Calculated results with some random noise added

Task: estimate the approximate hybrid DFT (HSE06) result for an oxygen divacancy in α-Al<sub>2</sub>O<sub>3</sub>.
Answer: trap level E<sub>t</sub> − E<sub>v</sub> (2+/+) 3.46 eV